CaMgAg2Rh2F12 (P-1)
functional: ML-r²SCAN
hole mass: 10.6 m_e

NiCoGeO4 (P4122)
functional: ML-r2SCAN+U
hole mass: 8.7 m_e